Estimated by a model fitted to DFT

* polar orthorhombic hafnium oxide (Pca2$_{1}$, #29), diffusion of oxygen-site sulfur via oxygen vacancies, q=-2: estimated r2SCAN meta-GGA migration barrier 3.14 eV
* 3C-silicon carbide (F$\bar{4}$3m, #216), chlorine diffusing interstitially, q=+3: estimated r2SCAN meta-GGA migration barrier 2.8 eV
* rutile titanium dioxide (P4$_{2}$/mnm, #136), diffusion of oxygen-site tellurium via oxygen vacancies, q=0: ML-r2SCAN meta-GGA migration barrier 2.96 eV
* zinc blende gallium phosphide (F$\bar{4}$3m, #216), diffusion of gallium-site calcium via gallium vacancies, q=-4: ML-predicted HSE06 hybrid DFT migration barrier 2.26 eV
* zinc blende gallium antimonide (F$\bar{4}$3m, #216), titanium diffusing interstitially, q=+2: ML-estimated r2SCAN meta-GGA migration barrier 1.13 eV
* α-quartz germanium dioxide (P3$_{1}$21, #152), silver diffusing interstitially, q=+2: ML-predicted HSE06 hybrid DFT migration barrier 0.22 eV
* corundum alumina (R$\bar{3}$c, #167), nitrogen diffusing interstitially, q=+1: estimated r2SCAN meta-GGA migration barrier 2.65 eV
* zinc blende ZnTe (F$\bar{4}$3m, #216), phosphorus diffusing interstitially, q=+1: ML-predicted r2SCAN meta-GGA migration barrier 0.55 eV